Ba<sub>4</sub>OBr<sub>6</sub> in #186 / ML-r2SCAN+rVV10 and HSE06 / electronic dielectric constant: 3.27
Sr<sub>16</sub>Si<sub>15</sub>NbO<sub>48</sub> in #194 / ML-r2SCANh / formation energy per atom: -3.23 eV atom⁻¹
Tb<sub>4</sub>Zn<sub>8</sub>Ga<sub>7</sub>Ni<sub>4</sub>Ge in #221 / ML-r2SCAN meta-GGA / Drude plasma energy ħΩ_p: 3.60 eV
film of Cr<sub>3</sub>Ir on amorphous ZrO<sub>2</sub>, interfacial oxygen 7 nm⁻² / ML-r2SCAN meta-GGA (remark: a learned potential made the glass) / ideal work of separation with unrelaxed surfaces: 2.74 J/m²